Estimated by a model fitted to DFT

Within estimated HSE06, an In_Hf-Na_Hf pair in monoclinic HfO2 is found to have a binding energy (positive if they attract) (Fermi level at the host's own trapped hole's level) of 0.38 eV.
A S_P-Y_In pair in InP was studied in estimated HSE06, where its binding energy (positive if they attract) (S_P(+1) + Y_In(0) → S_P–Y_In(+1)) equals 0.15 eV.
A Sc_Mo-W_Mo pair in molybdenite (MoS2) in P6_3/mmc was studied in surrogate HSE06, where its binding energy (positive if they attract) (between neutral defects) equals -0.07 eV.
Cd on Zn's site next to a vacancy of Te in ZnTe in F-43m was studied in estimated HSE06, where its binding energy (positive if they attract) (between neutral defects) equals 0.58 eV.
Pt on Ge's site next to Y on Ge's site in diamond-cubic Ge in Fd-3m was studied in ML-HSE06 (remark: shallow levels aren't counted), where its transition level above valence band (-1/-2) equals 0.73 eV.
Within surrogate HSE06, a C_Si-Cr_i pair in 3C-SiC (remark: shallow levels aren't counted) is found to have a transition level above valence band (+3/+2) of 0.4 eV.
Vacancy-mediated carbon diffusion on the silicon sublattice in Si (2- charge state) was studied in ML-estimated HSE06, where its migration barrier equals 2.62 eV.
Within ML-estimated HSE06, a V_La-Cu_i pair in rhombohedral perovskite LaAlO3 is found to have a binding energy (positive if they attract) (Fermi level at the valence band's top) of 1.75 eV.